Estimates from a network trained on simulations for real and hypothetical materials (not simulated directly).

Crystal  Space group  Case  Theory  Remark  Result
KTaO3/LaxY1−xScO3 (x = 0.5) heterostructure on a (001) SrZr0.5Sn0.5O3 substrate  -  -  an ML model of a dielectric-dependent hybrid + spin-orbit coupling  this method failed a lab check  electron barrier from the first layer into the second 2.5 eV
yttrium manganese silicide Y3MnSi5  P-62m, No. 189  neutral vacant manganese site, Mn-rich growth conditions  ML-r²SCAN  -  formation energy 0.7 eV